Estimates for ideal, clean interfaces

| Crystal | Functional | Remark | Result |
|---|---|---|---|
| TaP(103)/Sr2SnS4(010) | ML-predicted r2SCAN+rVV10 | this method failed a lab check: work of separation | work per unit area to separate the interface into two free surfaces 0.65 J/m2 |
| YRh2(110)/BaWO4(112) | ML-predicted r2SCAN+rVV10 | this method failed a lab check: work of separation | work per unit area to separate the interface into two free surfaces 1.17 J/m2 |
| P63/mmc Re(0001) on I4/mcm Cr5B3(112) | ML-predicted r2SCAN+rVV10 | - | work per unit area to separate the interface into two free surfaces 5.61 J/m2 |
| I4/mmm Na2HgO2(001) on P42/mnm Bi2MgO6(100) | ML-predicted r2SCAN+rVV10 | - | work per unit area to separate the interface into two free surfaces 0.62 J/m2 |
| PdS2(001)/NdScO3(100) | ML-predicted r2SCAN+rVV10 | - | work per unit area to separate the interface into two free surfaces 0.64 J/m2 |
| Y2BiO2(101)/Zr3Al3C5(0001) | ML-predicted r2SCAN+rVV10 | - | work per unit area to separate the interface into two free surfaces 1.58 J/m2 |
| P-3m1 SnSe2(0001) on Pm-3m KHgF3(100) | ML-predicted r2SCAN+rVV10 | - | work per unit area to separate the interface into two free surfaces 0.44 J/m2 |
| Na(100)/KZnF3(100) | ML-predicted r2SCAN+rVV10 | this method failed a lab check: work of separation | work per unit area to separate the interface into two free surfaces 1.03 J/m2 |
| body-centered cubic W(110)/KrF2(101) | ML-predicted r2SCAN+rVV10 | this method failed a lab check: work of separation | work per unit area to separate the interface into two free surfaces 5 J/m2 |
| Pm-3m FeRh(110) on P63/mmc Ho(10-11) | ML-predicted r2SCAN+rVV10 | - | work per unit area to separate the interface into two free surfaces 3.27 J/m2 |
| TaAs2(20-1)/Ti9Se2(010) | ML-predicted r2SCAN+rVV10 | - | work per unit area to separate the interface into two free surfaces 2.38 J/m2 |
| ReB2(10−10)/Pd(111) interface | ML-predicted r2SCAN+rVV10 | this method has passed no lab check, and failed one on pairs that react | reversible work per unit area to separate the interface into two free surfaces 4.58 J/m2 |
| Ti3Al(0001)/SiO2(101) [I-42d] | ML-predicted r2SCAN+rVV10 | this method failed a lab check: work of separation | work per unit area to separate the interface into two free surfaces 2.81 J/m2 |
| P4/mmm MnPd(110) on R-3m RbHoS2(0001) | ML-predicted r2SCAN+rVV10 | this method failed a lab check: work of separation | work per unit area to separate the interface into two free surfaces 0.35 J/m2 |
| Si-terminated La2SiO5(010)/Ce(001) interface | ML-predicted r2SCAN+rVV10 | this method failed a lab check: a work of adhesion's change between two substrates | reversible work per unit area to separate the interface into two free surfaces 1.15 J/m2 |
| BiF3(100)/CuGaS2(110) | ML-predicted r2SCAN+rVV10 | - | work per unit area to separate the interface into two free surfaces 0.65 J/m2 |
| ZrB12(111)/WSi2(110) | ML-predicted r2SCAN+rVV10 | - | work per unit area to separate the interface into two free surfaces 4.09 J/m2 |
| MgB2(10-11)/PdHg(110) | ML-predicted r2SCAN+rVV10 | - | work per unit area to separate the interface into two free surfaces 2.06 J/m2 |
| R-3m LaSb5O12(10-14) on I41/a SrMoO4(101) | ML-predicted r2SCAN+rVV10 | - | work per unit area to separate the interface into two free surfaces 0.53 J/m2 |
| VFeSb(100)/CoAl2O4(100) | ML-predicted r2SCAN+rVV10 | - | work per unit area to separate the interface into two free surfaces 2.43 J/m2 |
| I41md NbP(001) on R-3m YOF(0001) | ML-predicted r2SCAN+rVV10 | this method failed a lab check: work of separation | work per unit area to separate the interface into two free surfaces 1.11 J/m2 |
| Fm-3m Cu(100) on Pnma TlAgTe(001) | ML-predicted r2SCAN+rVV10 | this method failed a lab check: work of separation | work per unit area to separate the interface into two free surfaces 1.55 J/m2 |
| C2/c BiO2(100) on Pna21 CdP2(110) | ML-predicted r2SCAN+rVV10 | - | work per unit area to separate the interface into two free surfaces 1.06 J/m2 |
| P63/mmc Mo2GaC(0001) on Cmce CoGe2(201) | ML-predicted r2SCAN+rVV10 | - | work per unit area to separate the interface into two free surfaces 4.24 J/m2 |